## ZnP<sub>2</sub> (zinc phosphide) (P2<sub>1</sub>/c, #14), Si-for-P substitution (Si<sub>P</sub>), at the chemical potential limit most favorable to the defect
ML-r2SCAN with HSE06 band edges results
remark: further charges may be stable
midgap formation energy: 1.31 eV